# Estimates from a network trained on simulations (not simulated directly)

ML-r2SCAN+U run on U2CoNi3Mo2O12 (space group C2) finished: mean electron effective mass = 12 electron masses
ML-DFT-r2SCAN run on Zn₆Sn₅Au₁₀ (space group P3m1) finished: plasma frequency = 5.5 eV
ML-r2SCAN and HSE06 run on Al₂Si₂O₇ (space group P1̄) finished: static dielectric constant = 7
ML-DFT-r2SCAN run on MnZnN₂ (space group I4₁/amd) finished: shear modulus = 103 GPa
ML-r2SCAN+rVV10 run on C₁₅H₇NO₃ (space group P2₁) finished: bulk modulus = 14 GPa
ML-r2SCAN+rVV10 with HSE06 band edges run on SrF₂ (110)/orthorhombic Ba₂SnO₄ (010) stack finished: valence offset (film less substrate) = -3.4 eV
ML-DFT-r2SCAN run on NpSi₃ (space group Pm3̄m), (221) facet finished: adsorption energy of H by r2SCAN = -0.2 eV
ML-r2SCAN+rVV10 run on Sn22H30C11Br2Cl4O6 (space group P21/c) finished: formation energy = -0.3 eV per atom
ML-r2SCAN+rVV10 run on Ti₂CCl₂–ML WS₂ interface finished: unrelaxed work of separation = 0.3 J/m²
ML-DFT-r2SCAN run on Sc₄NbW₇N₁₆ (space group P3̄m1) finished: plasma frequency = 2.0 eV
ML-r2SCAN+rVV10 with HSE06 band edges run on V (110)–SrF₂ (110) interface finished: electron barrier = 2.4 eV
ML-r2SCAN with HSE06 band edges run on Sr₃Sb₂As₄N₈O₆ (space group P4̄), N_O (remark: further charges may be stable) finished: transition level above valence band (0/-1) = 1.2 eV
ML-r2SCAN+rVV10 run on BaZn₃S₄ (space group P4̄3m), temperature: 300 finished: mean lattice thermal conductivity with one isotope of each element at 300 K by the Boltzmann equation in r2SCAN = 3.1 W/(m K)
ML-DFT-r2SCAN run on ZnNi₄Al₆ (space group I4̄2m), V_Ni⁰, nickel-rich environment finished: formation energy = 1.7 eV
ML-r2SCAN+rVV10 run on C₆H₄O₄N₂·H₂O (space group P1̄) finished: formation energy = -0.5 eV per atom
an ML model of a dielectric-dependent hybrid + spin-orbit coupling run on PbHfO₃/SrSnO₃ interface, pseudomorphic on K₀.₅Ag₀.₅SbO₃(001) (remark: this method failed a lab check) finished: hole barrier from the first layer into the second = 1.6 eV
ML-DFT-PBEsol run on MgCo2RhC (space group P4/mmm) finished: bulk modulus = 209 GPa
ML-HSE06 + spin-orbit coupling run on In0.0625Al0.9375As0.8125P0.1875/In0.3125Al0.25Ga0.4375As0.75Sb0.25 on GaAs(001) (remark: this method failed a lab check) finished: electron barrier from the first layer into the second = 0.0 eV
ML-r2SCAN+rVV10 with HSE06 band edges run on Ag₂CuAsS₄ (space group I4̄2m), V_S (remark: further charges may be stable) finished: transition level above valence band (+1/0) = 0.2 eV
ML-r2SCAN+rVV10 run on Cr (110)–B-terminated AlB₂ (0001) interface (remark: this method failed a lab check) finished: work of separation = 4.8 J/m²
ML-DFT-HSE06 run on BaBi₂O₄ (space group C2/m), Sn_Bi (remark: further charges may be stable) finished: transition level above valence band (+1/0) = 2.0 eV
ML-r2SCAN with HSE06 band edges run on SrLi₂SnS₄ (space group I222), V_Sr, at the chemical potential limit most favorable to the defect (remark: further charges may be stable) finished: formation energy with Fermi level in mid gap = 0.9 eV
ML-HSE06 + spin-orbit coupling run on Si₀.₀₆₂₅Ge₀.₈₇₅Sn₀.₀₆₂₅/Si₀.₇₈₁₂₅Ge₀.₂₁₈₇₅ interface, pseudomorphic on Ge(001) (remark: this method failed a lab check) finished: hole barrier from the first layer into the second = 0.5 eV
ML-DFT-r2SCAN run on Cr₃GaCN (space group P3̄m1), (101̄0) facet finished: work function = 4.3 eV